Compound, Symmetry, Functional, Atomization energy per atom [eV/atom]
kesterite CuZn₂InS₄, -, ML-r2SCAN+rVV10, 3.58
monoclinic BaSrW₂O₈, P2₁, ML-r²SCAN, 6.36
tetragonal Y₃Co₂Fe, P4/mmm, ML-r²SCAN, 4.39
Rb3UV2O8, P-3m1, ML-r²SCAN, 5.53